RhBi2/GaN(000-1) interface
functional: ML-r2SCAN with HSE06 band edges
remark: this method failed a lab check
Φ_Bn: 2.05 eV

Ti3Ga/Si(111) interface, with P segregation
functional: ML-r2SCAN with HSE06 band edges
remark: this method failed a lab check
Φ_Bn: 0.36 eV

Nb3Ir on α-Ga2O3(11-20)
functional: ML-r2SCAN with HSE06 band edges
remark: this method failed a lab check
Φ_Bn: 0.51 eV

CoSn2/AlSb(001) interface
functional: ML-r2SCAN with HSE06 band edges
remark: this method failed a lab check
Φ_Bn: 1.00 eV

HfH2/SiGe(001) interface
functional: ML-r2SCAN with HSE06 band edges
remark: this method failed a lab check
Φ_Bn: 0.49 eV

YB12/InP(110) interface
functional: ML-r2SCAN with HSE06 band edges
remark: this method failed a lab check
Φ_Bn: 0.11 eV

RhTe on GaN(000-1)
functional: ML-r2SCAN with HSE06 band edges
remark: this method failed a lab check
Φ_Bn: 1.90 eV

Y5Si3/α-Ga2O3(0001) interface
functional: ML-r2SCAN with HSE06 band edges
remark: this method failed a lab check
Φ_Bn: -0.04 eV